Task: estimate the ML-r2SCAN result for a neutral Rh monovacancy (v_Rh) in MgVRh2 (No. 123) (Rh-rich).
Answer: formation energy E_f 1.96 eV

Q: What does ML-r2SCAN give for a neutral O monovacancy (V_O) in CsSrBiO3 (No. 198) (O-rich)?
A: The formation energy E_f is 3.69 eV.

Task: estimate the ML-r2SCAN result for a neutral Sn monovacancy (V_Sn) in RaAg2SnS4 (No. 23) (Sn-rich).
Answer: formation energy E_f 3.38 eV

Q: What does ML-r2SCAN+rVV10 give for a neutral Pt monovacancy (V_Pt) in Pt2InS3 (No. 83) (Pt-rich)?
A: The formation energy E_f is 1.37 eV.

Q: What does ML-r2SCAN give for a neutral O monovacancy (V_O) in GeO2 (No. 92) (O-rich)?
A: The formation energy E_f is 3.33 eV.

Q: What does ML-r2SCAN give for a neutral Pd monovacancy (V_Pd) in HfPd2Au (No. 139) (Pd-rich)?
A: The formation energy E_f is 1.96 eV.

Task: estimate the ML-r2SCAN result for a neutral O monovacancy (V_O) in BeNiO2 (No. 131) (O-rich).
Answer: formation energy E_f 5.09 eV

Task: estimate the ML-r2SCAN result for a neutral Fe monovacancy (v_Fe) in VMn2Fe (No. 216) (Fe-rich).
Answer: formation energy E_f 1.66 eV